compound, space group, method, G-modulus [GPa]
Hf36Mn28Cu7Pt7, Pca21, ML-r2SCAN, 73